Neural-network predictions for known or invented materials (not simulated directly)

Calculations on melt-quenched amorphous SiAlTiOx (Si:Al:Ti = 70:20:10) with ML-HSE06 hybrid DFT (remark: a learned potential made the glass) yield a predicted gap with tail states of 4.66 eV.
Calculations on amorphous La64Si36 oxynitride with 12% N with ML-HSE06 hybrid DFT (remark: a learned potential made the glass) yield a predicted gap with tail states of 4.54 eV.
Calculations on amorphous Al90Er10 oxynitride with 10% N with ML-r2SCAN meta-GGA (remark: a learned potential made the glass) yield a predicted gap with tail states of 3.52 eV.
With ML-HSE06 hybrid DFT, we obtain for melt-quenched amorphous Al-Mg-O-N (cation ratio Al:Mg = 84:16, N/(N+O) = 0.38) (remark: a learned potential made the glass) a predicted gap with tail states of 3.64 eV.
Calculations on melt-quenched amorphous Ge–Sb–S (10 at.% Ge, 9 at.% Sb and 81 at.% S) with ML-HSE06 hybrid DFT (remark: a learned potential made the glass) yield a predicted gap without tail states of 2.71 eV.
With ML-HSE06 hybrid DFT, we obtain for melt-quenched amorphous Ge–Si–Se (29 at.% Ge, 10 at.% Si and 61 at.% Se) (remark: a learned potential made the glass) a predicted gap without tail states of 2.27 eV.
Calculations on amorphous Si46Sr30Mg24 oxide with ML-HSE06 hybrid DFT (remark: a learned potential made the glass) yield a predicted gap with tail states of 5.34 eV.
Calculations on melt-quenched amorphous LaSiTaYOx (La:Si:Ta:Y = 32:27:24:17) with ML-HSE06 hybrid DFT (remark: a learned potential made the glass) yield a predicted gap with tail states of 5.30 eV.
Calculations on melt-quenched amorphous Si-Ta-O-N (cation ratio Si:Ta = 68:32, N/(N+O) = 0.27) with ML-HSE06 hybrid DFT (remark: a learned potential made the glass) yield a predicted gap with tail states of 3.40 eV.
Calculations on melt-quenched amorphous SiLaTaAlOx (Si:La:Ta:Al = 48:25:19:8) with ML-HSE06 hybrid DFT (remark: a learned potential made the glass) yield a predicted gap with tail states of 5.42 eV.
With ML-r2SCAN meta-GGA, we obtain for amorphous Mg57Ge36Ta7 oxynitride with 8% N (remark: a learned potential made the glass) a predicted gap with tail states of 3.29 eV.
With ML-HSE06 hybrid DFT, we obtain for melt-quenched amorphous Si–Sb–Se–S (41 at.% Si, 26 at.% Sb, 5 at.% Se and 28 at.% S) (remark: a learned potential made the glass) a predicted gap without tail states of 1.83 eV.
With ML-r2SCAN+D3, we obtain for melt-quenched amorphous Ge–Sb–Te (13 at.% Ge, 5 at.% Sb and 82 at.% Te) (remark: a learned potential made the glass) a predicted gap without tail states of 0.90 eV.
Calculations on amorphous Si52La26Ta22 oxynitride with 30% N with ML-r2SCAN meta-GGA (remark: a learned potential made the glass) yield a predicted gap with tail states of 2.89 eV.
Calculations on amorphous As23Ge9Se68 with ML-HSE06 hybrid DFT (remark: a learned potential made the glass) yield a predicted gap without tail states of 2.30 eV.
With ML-HSE06 hybrid DFT, we obtain for melt-quenched amorphous Ga–Ge–Sb–Se (7 at.% Ga, 15 at.% Ge, 23 at.% Sb and 55 at.% Se) (remark: a learned potential made the glass) a predicted gap without tail states of 1.89 eV.
Calculations on amorphous Ge26Se74 with ML-r2SCAN+D3 (remark: a learned potential made the glass) yield a predicted gap without tail states of 1.78 eV.
With ML-r2SCAN meta-GGA, we obtain for melt-quenched amorphous SiYOx (Si:Y = 67:33) (remark: a learned potential made the glass) a predicted gap with tail states of 4.72 eV.
Calculations on melt-quenched amorphous Si–As–Te–Se (6 at.% Si, 26 at.% As, 12 at.% Te and 56 at.% Se) with ML-HSE06 hybrid DFT (remark: a learned potential made the glass) yield a predicted gap without tail states of 2.08 eV.
Calculations on amorphous Si97Al3 oxynitride with 6% N with ML-r2SCAN meta-GGA (remark: a learned potential made the glass) yield a predicted gap with tail states of 4.51 eV.
Calculations on melt-quenched amorphous Al–Sb–Te–Se (8 at.% Al, 16 at.% Sb, 12 at.% Te and 64 at.% Se) with ML-r2SCAN+D3 (remark: a learned potential made the glass) yield a predicted gap without tail states of 1.12 eV.
With ML-HSE06 hybrid DFT, we obtain for melt-quenched amorphous SiTaTiOx (Si:Ta:Ti = 78:17:5) (remark: a learned potential made the glass) a predicted gap with tail states of 5.32 eV.
Calculations on melt-quenched amorphous Ga–Si–Se (48 at.% Ga, 5 at.% Si and 47 at.% Se) with ML-r2SCAN+D3 (remark: a learned potential made the glass) yield a predicted gap without tail states of 1.92 eV.
Calculations on amorphous Ni41Al31Y28 oxide with ML-r2SCAN meta-GGA (remark: a learned potential made the glass) yield a predicted gap with tail states of 3.37 eV.